Estimates, from a fitted model

For each compound: ML-estimated room-temperature thermal conductivity [W m⁻¹ K⁻¹]; ML-estimated formation enthalpy [eV/at.]; ML-estimated mean atomic volume [Å³]; ML-estimated thermal expansion coefficient [10⁻⁶/K]; ML-estimated point of fusion [K]
Er2Ge2S7: 1.58 -1.3 22.8 8 1356
Rb4P3Te16 [No. 15]: 0.56 -0.37 37.3 31 685
YLi2ZnPSe6: 1.06 -1.1 22.9 15 1082
NaCd6Ge2P7: 1.84 -0.23 22.6 12 1133
Ca0.05Fe0.95CuO2: 6.0 -1.4 11.39 7.2 1535
CuCr1.4Sn0.6S4: 1.39 -0.72 18.06 11 1313
CuBF5: 2.74 -2.5 12.07 20 646
Y2Cr2Ga2FeO10: 3.27 -2.7 11.17 7.7 1966